Surrogate-model predictions

Crystal, Theory, Remark, Work of separation [J/m²]
Mo3Ga(110) [Pm-3n]/lanthanum oxide (0001) [P-3m1] interface, surrogate r2SCAN+rVV10, this method failed a lab check: work of separation, 1.95
Pt(111) on NbC(110) (rock salt structure), surrogate r2SCAN+rVV10, "this method has passed no lab check, and failed one on pairs that react", 4.43
zirconium disilicide (010) [Cmcm]/LaCuO3(01-12) [R-3c] interface, surrogate r2SCAN+rVV10, -, 5.95
cobalt(111) [Fm-3m]/zinc metatitanate (0001) [R-3] interface, surrogate r2SCAN+rVV10, this method failed a lab check: work of separation, 1.04
cesium hexachlorostannate (110) [Fm-3m]/hafnium triselenide (10-1) [P21/m] interface, surrogate r2SCAN+rVV10, -, 0.26
Ti3O(0001) [P-31c]/scandium monosulfide (100) [Fm-3m] interface, surrogate r2SCAN+rVV10, -, 2.35
Pm-3m Ti3AlN(110) on Pnma ScAlO3(100), surrogate r2SCAN+rVV10, this method failed a lab check: work of separation, 2.65
PaIr3(110) [Pm-3m]/niobium nitride (10-10) [P-6m2] interface, surrogate r2SCAN+rVV10, -, 3.49
thallium(0001)/molybdenum monoboride (112) (α-MoB structure), surrogate r2SCAN+rVV10, "this method has passed no lab check, and failed one on pairs that react", 1.63
indium monotelluride (100) [Fm-3m]/titanium dioxide (110) [P42/mnm] interface, surrogate r2SCAN+rVV10, this method failed a lab check: work of separation, 0.5
palladium(110) [Fm-3m]/PaAs2(001) [P4/nmm] interface, surrogate r2SCAN+rVV10, -, 3.19
Ag(111) on Nb2C(01−11) (anti-CdI2 structure), surrogate r2SCAN+rVV10, "this method has passed no lab check, and failed one on pairs that react", 2.42
lanthanum(111) [Fm-3m]/zinc diselenide (100) [Pa-3] interface, surrogate r2SCAN+rVV10, this method failed a lab check: work of separation, 4.06
silver(111) [Fm-3m]/CuAu3(110) [Pm-3m] interface, surrogate r2SCAN+rVV10, -, 2.24
titanium nitride (001)/lanthanum aluminate (10−14) (rhombohedral perovskite structure), surrogate r2SCAN+rVV10, this method failed a lab check: a work of adhesion's change between two substrates, 1.25
potassium tantalate (110) [Pm-3m]/copper scandium oxide (11-20) [P63/mmc] interface, surrogate r2SCAN+rVV10, -, 1.32
tantalum dioxide (101) [P42/mnm]/iridium oxide (100) [P42/mnm] interface, surrogate r2SCAN+rVV10, -, 3.45
indium(001) [I4/mmm]/boron nitride (110) [F-43m] interface, surrogate r2SCAN+rVV10, this method failed a lab check: work of separation, 0.41
titanium(III) oxide (0001) [R-3c]/aluminum phosphate (0001) [P3121] interface, surrogate r2SCAN+rVV10, this method failed a lab check: work of separation, 2.74
niobium tetratelluride (111) [P4/mcc]/Hf2N2S(0001) [P-3m1] interface, surrogate r2SCAN+rVV10, this method failed a lab check: work of separation, 0.49
molybdenum(111) [Im-3m]/lithium bromide (100) [Fm-3m] interface, surrogate r2SCAN+rVV10, this method failed a lab check: work of separation, 0.82
dimolybdenum boride (001) [I4/mcm]/zinc sulfide (110) [F-43m] interface, surrogate r2SCAN+rVV10, this method failed a lab check: work of separation, 2.58
divanadium carbide (010) [Pbcn]/SrGeTeO6(0001) [P312] interface, surrogate r2SCAN+rVV10, this method failed a lab check: work of separation, 1.16
neodymium monotelluride (100) [Fm-3m]/calcium pyrotantalate (100) [Fd-3m] interface, surrogate r2SCAN+rVV10, this method failed a lab check: work of separation, 1.05